iron rhodium [Pm-3m] by ML-PBEsol -> room-temperature resistivity 4.17 μΩ-cm
Ba3 Zn2 [P-6m2] by ML-PBEsol + SOC -> room-temperature resistivity 140 μΩ-cm
Tl3 Y1 [Pm-3m] by ML-r2SCAN -> room-temperature resistivity 18.4 μΩ-cm
Ta2WN [C2/m] by ML-PBEsol -> room-temperature resistivity 17.3 μΩ-cm
Sc6As3PS2 [C2/m] by ML-PBEsol + SOC -> room-temperature resistivity 16.0 μΩ-cm
Pt2 Sr5 Zn3 [Cmcm] by ML-r2SCAN -> room-temperature resistivity 55 μΩ-cm
CoSc5S4 [I4/m] by ML-PBEsol + SOC -> room-temperature resistivity 73 μΩ-cm
C12 Ga1 Ta4 Zr7 [P-42m] by ML-PBEsol -> room-temperature resistivity 24.9 μΩ-cm
Ga1 Ge3 Na1 [Pnma] by ML-r2SCAN -> room-temperature resistivity 61 μΩ-cm
Gd7 Mn1 Pd17 Zn14 [Fddd] by ML-PBEsol -> room-temperature resistivity 41.9 μΩ-cm
VRu5 [P-62m] by ML-PBEsol -> room-temperature resistivity 20.5 μΩ-cm
Ag2 Sn3 Ti3 [P-62m] by ML-r2SCAN -> room-temperature resistivity 65 μΩ-cm
Pt1 Y2 [I4/mcm] by ML-PBEsol + SOC -> room-temperature resistivity 119 μΩ-cm
Al4 Nb1 Zr1 [F-43m] by ML-r2SCAN -> room-temperature resistivity 30.1 μΩ-cm
Au9 La4 Mg1 Pd1 [I4] by ML-r2SCAN -> room-temperature resistivity 31.2 μΩ-cm
As2 Au1 Gd1 [Pnma] by ML-PBEsol -> room-temperature resistivity 56 μΩ-cm
La1 W2 [P-1] by ML-PBEsol -> room-temperature resistivity 66 μΩ-cm
In1 Rh2 Te1 [Fm-3m] by ML-r2SCAN -> room-temperature resistivity 54 μΩ-cm
Hf6 N5 O1 [C2/m] by ML-r2SCAN -> room-temperature resistivity 31.7 μΩ-cm
Au3 Cu3 Ge4 [P-1] by ML-PBEsol + SOC -> room-temperature resistivity 24.8 μΩ-cm
Ba3 Rh8 Ta3 Zn1 [I4/mmm] by ML-r2SCAN -> room-temperature resistivity 35.9 μΩ-cm
B2 Li1 Sr1 [I4/mmm] by ML-r2SCAN -> room-temperature resistivity 19.9 μΩ-cm
Fe4 Ni15 Rh1 [P4/mmm] by ML-r2SCAN -> room-temperature resistivity 3.86 μΩ-cm
Ir2 La1 [P6_3/mmc] by ML-r2SCAN -> room-temperature resistivity 79 μΩ-cm